Estimated by a model fitted to DFT

compound & symmetry & system & functional & remark & result \\
\hline
BN & F-43m & interstitial F next to interstitial F & estimated HSE06 & - & binding energy (positive if they attract) (Fermi level at the valence band's top) 1.46 eV \\
HfSiO4 & I41/amd & Ag migration by the interstitial mechanism, zircon-type, charge +2 & ML-estimated r2SCAN & - & migration barrier 0.29 eV \\
InGaZnO4 & P2/m & F–Fe complex (F_i–Fe_Zn), ordered alloy phase & estimated HSE06 & shallow levels aren't counted & transition level above valence band (+1/0) 0.68 eV \\
HfZrO4 & Pc & F on O's site next to O on Zr's site, an ordered alloy & ML-estimated HSE06 & shallow levels aren't counted & transition level above valence band (+2/+1) 1.31 eV \\
alpha-Al2O3 & R-3c & Te on O's site next to Y on Al's site & estimated HSE06 & shallow levels aren't counted & transition level below conduction band (+1/0) 5.75 eV \\
beta-Ga2O3 & C2/m & Re on Ga's site next to interstitial H & surrogate HSE06 & shallow levels aren't counted & transition level above valence band (+2/+1) 3.06 eV \\
3C-SiC & F-43m & Al on Si's site next to Al on Si's site & ML-predicted HSE06 & - & binding energy (positive if they attract) (Al_Si(-1) + Al_Si(0) → Al_Si–Al_Si(-1)) 0.12 eV \\
zircon (ZrSiO4) & - & P–Ni complex (P_O–Ni_Si) & surrogate HSE06 & - & binding energy (positive if they attract) (Fermi level at the valence band's top) 2.37 eV \\
cubic diamond (C) & - & Sb–S complex (Sb_C–S_C) & estimated HSE06 & - & binding energy (positive if they attract) (between neutral defects) 2.86 eV \\
TaN & P-6m2 & Br migration by the vacancy mechanism, WC-type, on Ta's site, paired with a vacancy of Ta & surrogate r2SCAN & - & migration barrier 3.32 eV \\
2H-MoS2 & - & Si–C complex (Si_S–C_Mo) & ML-estimated HSE06 & - & binding energy (positive if they attract) (Fermi level at mid-gap) 1.62 eV \\
zinc-blende ZnS & - & defect pair of boron replacing zinc and a missing zinc atom & surrogate HSE06 & - & binding energy (positive if they attract) (B_Zn(+1) + v_Zn(0) → B_Zn–v_Zn(+1)) 0.52 eV \\
Si & - & interstitial vanadium neighboring a substitutional Se atom & estimated HSE06 & - & binding energy (positive if they attract) (Se_Si(0) + vanadium_i(0) → Se_Si–vanadium_i(0)) 1.23 eV \\
bixbyite In2O3 & - & Sn–Cu complex (Sn_In–Cu_In) & ML-predicted HSE06 & shallow levels aren't counted & transition level above valence band (+1/0) 0.95 eV \\
WSe2 & P63/mmc & Bi migration by the interstitial mechanism, bulk 2H, charge 0 & ML-r2SCAN & - & migration barrier 1.27 eV \\
AlN & - & migration of the P interstitial, q=+3 & estimated r2SCAN & - & migration barrier 1.5 eV \\
C-type Y2O3 & - & Sn–Ca complex (Sn_Y–Ca_Y) & estimated HSE06 & - & binding energy (positive if they attract) (between neutral defects) 4.26 eV \\
GaN & - & W–O complex (W_Ga–O_N) & estimated HSE06 & - & binding energy (positive if they attract) (O_N(+1) + W_Ga(0) → O_N–W_Ga(+1)) 0.37 eV \\
MgO & Fm-3m & Ga on Mg's site next to interstitial Be & ML-estimated HSE06 & - & binding energy (positive if they attract) (Ga_Mg(-1) + Be_i(0) → Ga_Mg–Be_i(-1)) 0.94 eV \\
2H-WS2 & P63/mmc & In–F complex (In_W–F_S) & estimated HSE06 & - & binding energy (positive if they attract) (F_S(0) + In_W(-2) → F_S–In_W(-2)) 1.07 eV \\
ZnO & - & migration of the Mo interstitial, q=+1 & estimated r2SCAN & - & migration barrier 0.87 eV \\
m-HfO2 & - & Lu–As complex (Lu_Hf–As_O) & ML-HSE06 & - & binding energy (positive if they attract) (As_O(+5) + Lu_Hf(-1) → As_O–Lu_Hf(+4)) 1.51 eV \\
zinc-blende SiGe & F-43m & Sn on Ge's site next to a vacancy of Ge, an ordered alloy & ML-estimated HSE06 & - & binding energy (positive if they attract) (Sn_Ge(0) + v_Ge(-2) → Sn_Ge–v_Ge(-2)) 0.53 eV \\
monoclinic ZrO2 & - & migration of the Ta interstitial, q=+4 & surrogate r2SCAN & - & migration barrier 2.36 eV \\
ZnSe & - & Li–Ga complex (Li_Zn–Ga_Zn) & surrogate HSE06 & - & binding energy (positive if they attract) (Ga_Zn(+1) + Li_Zn(-1) → Ga_Zn–Li_Zn(0)) 0.44 eV \\
zinc-blende GaAs & F-43m & In on Ga's site next to Nb on Ga's site & ML-HSE06 & shallow levels aren't counted & transition level above valence band (+1/0) 0.71 eV \\
GeO2 & P3121 & Co migration by the interstitial mechanism, α-quartz, charge 0 & ML-estimated r2SCAN & - & migration barrier 0.4 eV \\
alpha-quartz SiO2 & - & vacancy–Y complex (V_O–Y_Si) & ML-estimated HSE06 & shallow levels aren't counted & transition level above valence band (+2/+1) 0.04 eV \\
cubic Sc2O3 & Ia-3 & N–Ca complex (N_i–Ca_Sc) & ML-HSE06 & shallow levels aren't counted & transition level below conduction band (+2/+1) 4.84 eV \\
diamond-cubic Ge & Fd-3m & Ag on Ge's site next to C on Ge's site & surrogate HSE06 & shallow levels aren't counted & transition level above valence band (-1/-2) 0.55 eV \\
wurtzite BeO & P63mc & Lu on Be's site next to Nb on Be's site & ML-estimated HSE06 & shallow levels aren't counted & transition level above valence band (+1/0) 6.61 eV \\
zinc-blende GaSb & F-43m & Sr on Ga's site next to a vacancy of Ga & estimated HSE06 & - & binding energy (positive if they attract) (between neutral defects) 0.71 eV \\